Machine-learning estimates, not calculations

Within ML-hybrid DFT (HSE06), Te incorporated on the O sublattice next to In incorporated on the Si sublattice in zircon (ZrSiO₄) is found to have a binding energy Eb (isolated defects minus complex) for Fermi level at the valence band maximum of 2.84 eV.
C incorporated on the Ge sublattice next to C incorporated on the Ge sublattice in alpha-quartz germanium(IV) oxide was studied in estimated hybrid DFT (HSE06), where its binding energy Eb (isolated defects minus complex) for (C_Ge–C_Ge)²⁺ from C_Ge⁺ + C_Ge⁺ equals 0.71 eV.
Interstitial C next to a Ga antisite on the As site in zinc-blende gallium monoarsenide was studied in estimated hybrid DFT (HSE06), where its binding energy Eb (isolated defects minus complex) for neutral pair from neutral constituents equals 1.87 eV.
C on O's site next to K on Hf's site in HfO2 (Pca21) was studied in ML-estimated hybrid DFT (HSE06), where its binding energy Eb (isolated defects minus complex) for (C_O–K_Hf)³⁺ from C_O⁶⁺ + K_Hf³⁻ equals 4.49 eV.
Within ML-estimated hybrid DFT (HSE06), interstitial C next to a P substitutional in diamond cubic elemental silicon is found to have a binding energy Eb (isolated defects minus complex) for Fermi level at the valence band maximum of 0.09 eV.
Within ML-estimated hybrid DFT (HSE06), As on Al's site next to F on O's site in α-Al2O3 (R-3c) is found to have a binding energy Eb (isolated defects minus complex) for neutral pair from neutral constituents of 3.09 eV.
Within ML-estimated hybrid DFT (HSE06), Y on Ga's site next to interstitial H in wurtzite GaN (P63mc) is found to have a binding energy Eb (isolated defects minus complex) for (Y_Ga–Hᵢ)⁻ from Y_Ga⁰ + Hᵢ⁻ of 0.55 eV.
Within ML-hybrid DFT (HSE06), interstitial N next to interstitial H in diamond-cubic germanium (Fd3̄m, #227) is found to have a binding energy Eb (isolated defects minus complex) for neutral pair from neutral constituents of 2.36 eV.